Properties predicted by machine learning for real and hypothetical materials (not first-principles results):

Calculations on the (101) surface of rubidium orthovanadate (Pnma) with ML-r²SCAN+U+rVV10 yield an IP of 4.37 eV.